ML-HSE06 predicts that Cs2CdI4 [#62] has an electronic contribution to the dielectric constant of 3.25. ML-r2SCAN+U and HSE06 gives Li2UF6 [P-31m] an electronic contribution to the dielectric constant of 2.30. ML-r²SCAN gives BaAgCuSiTe4 [#9] an electronic contribution to the dielectric constant of 8.9. ML-r2SCAN and HSE06 predicts that BaCaTi2Ge2O10 [#15] has an electronic contribution to the dielectric constant of 3.92. ML-r²SCAN predicts that Ag2InAlSe4 [#82] has an electronic contribution to the dielectric constant of 6.99. ML-HSE06 predicts that Ga6SeO12 [#148] has an electronic contribution to the dielectric constant of 4.01. ML-r²SCAN predicts that Tb4Y6Te15 [C2/m] has a clamped-ion permittivity ε∞ computed with the r2SCAN functional of 8.01. ML-HSE06 gives Ca4P2Te [#122] an electronic contribution to the dielectric constant of 7.23. ML-HSE06 gives SrIn2Se2S2 [#66] an electronic contribution to the dielectric constant of 5.44. ML-HSE06 predicts that CuHgSCl [Pmma] has an electronic contribution to the dielectric constant of 5.25. ML-r²SCAN gives Ag2GaCoO4 [Pc] a clamped-ion permittivity ε∞ computed with the r2SCAN functional of 6.39. ML-r²SCAN predicts that Ti8TaV15O56 [#146] has an electronic contribution to the dielectric constant of 4.95. ML-r²SCAN predicts that InZr2SiN5 [#13] has an electronic contribution to the dielectric constant of 7.53. ML-r²SCAN gives GaInSe3 [#160] a clamped-ion permittivity ε∞ computed with the r2SCAN functional of 7.62. ML-r²SCAN gives Hg2OBr [#15] a clamped-ion permittivity ε∞ computed with the r2SCAN functional of 5.96. ML-r²SCAN gives Mg2TiGeN4 [I-4] a clamped-ion permittivity ε∞ computed with the r2SCAN functional of 5.27. ML-HSE06 predicts that KCuZrS3 [#63] has an electronic contribution to the dielectric constant of 6.33. ML-r²SCAN gives AgHg3SbO6 [#167] an electronic contribution to the dielectric constant of 4.90. ML-HSE06 gives MnCoSiO4 [P-1] an electronic contribution to the dielectric constant of 3.43. ML-PBEsol+U predicts that MgTiF6·5H2O [C2] has an electronic contribution to the dielectric constant of 2.27. ML-HSE06 gives Zn2SnS4 [#121] an electronic contribution to the dielectric constant of 5.32. ML-HSE06 gives Sr3Mo2O7 [Fmmm] an electronic contribution to the dielectric constant of 5.40. ML-r²SCAN predicts that LaTiTaO6 [#33] has a clamped-ion permittivity ε∞ computed with the r2SCAN functional of 5.25. ML-HSE06 predicts that K14Cd2ReF23 [#225] has an electronic contribution to the dielectric constant of 1.93. ML-r²SCAN gives YScO2(O2) [#8] an electronic contribution to the dielectric constant of 4.17. ML-HSE06 predicts that K2Pb(SO4)2 [P4/n] has an electronic contribution to the dielectric constant of 2.73. ML-HSE06 gives KInSbH [#160] an electronic contribution to the dielectric constant of 7.57. ML-r²SCAN gives La2IrTa3O12 [P-1] an electronic contribution to the dielectric constant of 5.39. ML-HSE06 predicts that ScV3O6 [#1] has an electronic contribution to the dielectric constant of 5.06. ML-r²SCAN gives Mg2ZnS3 [#9] an electronic contribution to the dielectric constant of 4.26. ML-r²SCAN gives K4La3Ge2Se4S6 [#14] a clamped-ion permittivity ε∞ computed with the r2SCAN functional of 4.89. ML-HSE06 predicts that Sr5MgSe6 [#29] has an electronic contribution to the dielectric constant of 4.73.